Machine-learning estimates (not first-principles results):

According to ML-r2SCAN + spin-orbit coupling, ZnTi(ScO3)2 in P2_1/c, #14 has an α (VB spin splitting) of 0.0000 eV Å.
At the ML-r2SCAN + spin-orbit coupling level, Tl2Pb3(CO3)3F2 in P6_3/mmc, #194 shows an α (VB spin splitting) of 0.0000 eV Å.
At the ML-r2SCAN + spin-orbit coupling level, B6H10In2O4 in Ibam, #72 shows an α (VB spin splitting) of 0.0000 eV Å.
According to ML-r2SCAN + spin-orbit coupling, K2PbCd2Te4 in C2/m, #12 has an α (VB spin splitting) of 0.0000 eV Å.
At the ML-r2SCAN + spin-orbit coupling level, C17H13PuF2P2O in P-1, #2 shows an α (VB spin splitting) of 0.0000 eV Å.
According to ML-r2SCAN + spin-orbit coupling, Ca2LaSbO6 in R-3, #148 has an α (VB spin splitting) of 0.0000 eV Å.
According to ML-r2SCAN + spin-orbit coupling, C5H8O5N2 in P-1, #2 has an α (VB spin splitting) of 0.0000 eV Å.
At the ML-r2SCAN + spin-orbit coupling level, C10H8N6Se2Zn in Cmce shows an α (VB spin splitting) of 0.0000 eV Å.
According to ML-r2SCAN + spin-orbit coupling, HgZnTe2 in Cm, #8 has an α (VB spin splitting) of 0.3291 eV Å.
According to ML-r2SCAN + spin-orbit coupling, Ac10MgTi7O30 in P3, #143 has an α (VB spin splitting) of 0.0892 eV Å.
According to ML-r2SCAN + spin-orbit coupling, CaCd3F8 in Pm-3m has an α (VB spin splitting) of 0.0000 eV Å.
At the ML-r2SCAN + spin-orbit coupling level, Li6AtCl5 in C2/m, #12 shows an α (VB spin splitting) of 0.0000 eV Å.